crystal	symmetry	functional	orientation-averaged linear expansion coefficient α(300 K) [ppm/K]
strontium germanide (SrGe)	Cmcm	ML-DFT (r2SCAN)	15.7